1. Sc$_{4}$MgCaS$_{8}$ (R3m): ML-r2SCAN mean lattice thermal conductivity with one isotope of each element at 300 K by the Boltzmann equation in r2SCAN 4.3 W/(m K)